Properties predicted by machine learning for possibly hypothetical materials.

ML-r2SCAN meta-GGA gives Ca2In3Au2 (space group Cmmm) a plasma frequency of 5.49 eV.